Surrogate-model predictions for possibly hypothetical materials

We ran ML-r2SCAN meta-GGA on Al2GeF6 in Fm-3m, no. 225 and found that its density of states effective mass of holes is 7.3 m0.
When lead protactinium oxide (PbPa2O6) in P-31m, no. 162 is calculated with ML-r2SCAN meta-GGA, the density of states effective mass of holes is 1.01 m0.
When CsRb4CeI7Cl2 in Pm, no. 6 is calculated with ML-r2SCAN+rVV10, the density of states effective mass of holes is 3.9 m0.
We ran ML-r2SCAN meta-GGA on AgBi2S3F in P21/m, no. 11 and found that its density of states effective mass of holes is 1.89 m0.
We ran ML-r2SCAN+U on beryllium nickel tantalum oxide (Be2NiTa2O8) in C2/c, no. 15 and found that its density of states effective mass of holes is 4.5 m0.
We ran ML-r2SCAN meta-GGA on silver magnesium fluoride (AgMgF5) in P-1, no. 2 and found that its density of states effective mass of holes is 9.9 m0.
When (H3S)(HF)3F in P-1, no. 2 is calculated with ML-r2SCAN+rVV10, the density of states effective mass of holes is 10.8 m0.
We ran ML-r2SCAN meta-GGA on C7H8BrNO2S in P21/c, no. 14 and found that its density of states effective mass of holes is 8.3 m0.